Machine-learning estimates for materials that may not exist (not first-principles results)

formula  space group  case  functional  remark  result
monoclinic SrCr3O6  P2_1/c, #14  -  ML-r2SCAN+U  -  E_f -2.5 eV per atom
monoclinic HgCu38PtAu40  Pm, #6  -  ML-r2SCAN+rVV10  -  E_f 0.0 eV per atom
tetragonal MnTe3  P-42_1m, #113  Sb on the Te site (SbTe)  ML-DD-RSH-CAM  further charges may be stable  (+1/0) defect level above the top of the valence band 0.2 eV
rhombohedral Al2O3 (01-12)/Ba2TiO4 (10-1)  -  -  ML-r2SCAN+rVV10  this method failed a lab check  interfacial work of separation 1.5 J/m2
bilayer of Mg2Tl2Te5  -  -  ML-r2SCAN+rVV10  this method failed a lab check  work of adhesion 0.29 J/m2
Fm-3m TiN(100) on P-3m1 CaMg2Bi2(0001)  -  -  ML-r2SCAN+rVV10 with HSE06 band edges  this method failed a lab check  electron injection barrier 0.6 eV
hexagonal zinc telluride  P6_222, #180  (10-12) surface plane  ML-r2SCAN+rVV10  -  VBM depth below vacuum 5.4 eV
amorphous tungsten magnesium tin indium oxide (Mg/(W+Mg+Sn+In) = 0.31, Sn/(W+Mg+Sn+In) = 0.18, In/(W+Mg+Sn+In) = 0.17)  -  -  ML-r2SCAN+rVV10  a learned potential made the glass  density ρ 6.0 g cm⁻³
LaTiGaO5  Pbam  (101) surface, from the bulk band edges  ML-r2SCAN+U  -  VBM depth below vacuum 6.4 eV
trigonal CrGeF6  P3_121, #152  -  ML-r2SCAN+U  -  mh 17 mₑ
Zn(0001) on B-ended VB2(0001) (aluminium diboride structure)  -  -  ML-r2SCAN+rVV10  this method failed a lab check  interfacial work of separation 1.8 J/m2
Sr4WRh5  P4/mmm  -  ML-r2SCAN  -  intraband plasma frequency 3.7 eV
tetragonal RbInH4  I4_1/a, #88  -  ML-r2SCAN  -  mh 2.8 mₑ
tetragonal Ba4As2O  I4mm, #107  (110) surface plane  ML-r2SCAN  -  surface energy 0.5 J/m2
hexagonal La3Co14Ir  P-62m, #189  -  ML-r2SCAN  -  intraband plasma frequency 2.8 eV
β-Co (111)/Fe3Al2Si3 (001)  -  -  ML-r2SCAN+rVV10  this method failed a lab check  interfacial work of separation 4.1 J/m2